These calculated values have been blurred a little, so none is exact

theta-Al<sub>2</sub>O<sub>3</sub>, Hf-on-Al substitution next to interstitial H (Hf<sub>Al</sub>–H<sub>i</sub>) / approximate HSE06 / transition level ε(-/2-) measured from the VBM 6.88 eV
ZrN (space group Fm-3m), S migration by the vacancy mechanism, rock-salt, on N's site, paired with a vacancy of N / approximate r2SCAN / migration energy (E<sub>m</sub>) for three-dimensional transport 3.23 eV
beta-Si<sub>3</sub>N<sub>4</sub> (space group P6<sub>3</sub>/m, No. 176), Ge-on-Si substitution next to a Ti-on-Si substitution (Ge<sub>Si</sub>–Ti<sub>Si</sub>) / approximate HSE06 (remark: Ge_Si–Ti_Si(-3) has rearranged away from the named sites; some electrons of Ge_Si–Ti_Si(-3) may be the host's own) / E<sub>b</sub> for (Ge<sub>Si</sub>–Ti<sub>Si</sub>)[3-] formed from Ge<sub>Si</sub>[2-] + Ti<sub>Si</sub>[-] (positive if bound) -0.83 eV
β-Ga<sub>2</sub>O<sub>3</sub> (space group C2/m, No. 12), vacant O site next to a vacant O site (Va<sub>O</sub>–Va<sub>O</sub>) / approximate HSE06 / transition level ε(2+/0) measured from the VBM 3.13 eV
HfSiO4 (space group I41/amd), P on Si's site next to Y on Hf's site / approximate HSE06 / E<sub>b</sub> for (P<sub>Si</sub>–Y<sub>Hf</sub>)[0] formed from P<sub>Si</sub>[+] + Y<sub>Hf</sub>[-] (positive if bound) 0.3 eV
quartz (SiO<sub>2</sub>) (space group P3<sub>2</sub>21, No. 154), N-on-O substitution next to a P-on-Si substitution (N<sub>O</sub>–P<sub>Si</sub>) / approximate HSE06 / E<sub>b</sub> for neutral defects (positive if bound) 4.37 eV
zinc-blende GaP, N-on-P substitution next to a Si-on-Ga substitution (N<sub>P</sub>–Si<sub>Ga</sub>) / approximate HSE06 / transition level ε(+/0) measured down from the CBM 0.25 eV
monoclinic ZrO<sub>2</sub> (space group P2<sub>1</sub>/c, No. 14), N-on-O substitution next to a Si-on-Zr substitution (N<sub>O</sub>–Si<sub>Zr</sub>) / approximate HSE06 (remark: the host may rearrange around N_O–Si_Zr(+7); N_O–Si_Zr(+7) may not be converged) / E<sub>b</sub> for (N<sub>O</sub>–Si<sub>Zr</sub>)[7+] formed from N<sub>O</sub>[5+] + Si<sub>Zr</sub>[+] + h⁺ (positive if bound) 1.72 eV
tetragonal SrTiO<sub>3</sub>, Al-on-Ti substitution next to interstitial H (Al<sub>Ti</sub>–H<sub>i</sub>) / approximate HSE06 (remark: sensitive to the host's soft mode; the perfect host can distort, which the reference lacks) / E<sub>b</sub> for neutral defects (positive if bound) 2.54 eV
monoclinic HfO<sub>2</sub>, vacancy-assisted diffusion of substitutional Si on Hf sites, q = -4 / approximate r2SCAN / migration barrier along [1 -1 -1] 4.4 eV
wurtzite GaN (space group P63mc), C on Ga's site next to C on N's site / approximate HSE06 (remark: the host may rearrange around C_Ga–C_N(+4); C_Ga–C_N(+4) may not be converged; the host may rearrange around C_N(+3)) / E<sub>b</sub> for (C<sub>Ga</sub>–C<sub>N</sub>)[4+] formed from C<sub>Ga</sub>[+] + C<sub>N</sub>[3+] (positive if bound) 3.27 eV
bixbyite In2O3 (space group Ia-3), vacancy of In next to interstitial H / approximate HSE06 (remark: the host may rearrange around v_In–H_i(+1)) / E<sub>b</sub> for (Va<sub>In</sub>–H<sub>i</sub>)[+] formed from Va<sub>In</sub>[0] + H<sub>i</sub>[+] (positive if bound) 1.08 eV
zircon-type ZrSiO<sub>4</sub>, Sb<sub>i</sub> diffusion, q = -1 / approximate r2SCAN / migration barrier along [0 0 1] 0.48 eV
WC-type TaN, vacancy-assisted diffusion of substitutional Ni on Ta sites / approximate r2SCAN / E<sub>m</sub> in the (0 0 1) plane 3.12 eV
wurtzite AlN, Ti<sub>i</sub> diffusion, q = +2, unpaired electrons: 2 / approximate r2SCAN (remark: r2SCAN's barrier changed by +0.32 eV from the smaller supercell to the larger, so it may not be converged in the cell's size; The lowest form's or the saddle's largest moves, in the smaller cell and then in HSE06, add up to over 0.8 Å, so HSE06's value is less sure) / E<sub>m</sub> in the (0 0 1) plane 2.82 eV
ordered zinc-blende In<sub>0.5</sub>Ga<sub>0.5</sub>As, Zr<sub>i</sub> diffusion, q = +2 / approximate r2SCAN / E<sub>m</sub> in the (0 0 1) plane 0.95 eV